# Neural-network predictions

| Crystal | Space group | Case | Theory | Surface energy per unit area [J m-2] |
|---|---|---|---|---|
| MgPtO3 | R3c | (11-20) surface | ML-r²SCAN | 2.10 |
| CdGa4Sb4Se | R3m | (11-20) facet | ML-r2SCAN+rVV10 | 0.61 |